Pd5Au7 [C2/m], (001) surface / ML-RPBE / RPBE Ead(CO): -1.26 eV
trigonal Na₃Li₃Sb₂As₂O₁₂ [#157] / ML-r²SCAN / ΔEf: -1.78 eV per atom
monoclinic InSbO₄ (indium antimonate) [#14] / ML-r²SCAN / conduction-band effective mass: 0.235 m0
tetragonal YCo₂Ge₂ [#139] / ML-r²SCAN / rigidity modulus: 79 GPa
YNbB4 [P6/mmm] / ML-r²SCAN / Drude plasma frequency: 4.58 eV
Lu5In3 [P63/mcm], (0001) surface / ML-r²SCAN / surface energy per unit area: 1.12 J/m^2
hexagonal BaMn₃N₆ (112̄4) [#193] / ML-r2SCAN+rVV10 / surface energy per unit area: 0.82 J/m^2
triclinic SrBi₆O₄(PO₄)₄ [#2], gold in an interstitial position, growth conditions giving the lowest defect formation energy / ML-r2SCAN with HSE06 band edges (remark: further charges may be stable) / energy of defect formation with the Fermi level at the gap centre: 2.91 eV